Within ML-r2SCAN with HSE06 band edges, Cr on Cu's site in Cu2HgSiSe4 (Pmn21) (remark: further charges may be stable) is found to have a transition level above valence band (+1/0) of 0.79 eV.
P on Cd's site in CdSiP2 (I-42d) was studied in ML-r2SCAN with HSE06 band edges (remark: further charges may be stable), where its transition level above valence band (+1/0) equals 1.04 eV.